Sb replacing Te (Sb$_\text{Te}$) in Ba$_2$P$_2$TeO$_9$ [P$\bar{1}$, triclinic] (under the most favorable growth conditions for the defect) was studied in ML-r²SCAN with HSE06 band edges (remark: further charges may be stable), where its E$_f$(q = +1, E$_F$ = E$_{VBM}$) equals -0.76 eV.
Sm replacing Sr (Sm$_\text{Sr}$) in Sr$_3$Sc$_2$O$_6$ [I4/mmm, tetragonal] (under the most favorable growth conditions for the defect) was studied in ML-r²SCAN with HSE06 band edges (remark: further charges may be stable), where its E$_f$(q = +1, E$_F$ = E$_{VBM}$) equals -3.54 eV.
N replacing S (N$_\text{S}$) in Cu$_2$S [P4$_3$2$_1$2, tetragonal] (under the most favorable growth conditions for the defect) was studied in ML-r²SCAN with HSE06 band edges (remark: further charges may be stable), where its E$_f$(q = +1, E$_F$ = E$_{VBM}$) equals 3.91 eV.
Yb replacing Sr (Yb$_\text{Sr}$) in Sr$_2$MgAs$_2$ [Cmc2$_1$, orthorhombic] (under the most favorable growth conditions for the defect) was studied in ML-r²SCAN+rVV10 with HSE06 band edges (remark: further charges may be stable), where its E$_f$(q = +1, E$_F$ = E$_{VBM}$) equals 0.24 eV.